Values estimated by a neural network for real and hypothetical materials.

ML-r²SCAN gives MoO3 [P63] (at 300 K) a lattice thermal conductivity κ_pure of isotopically pure material of 7.0 W/(m·K).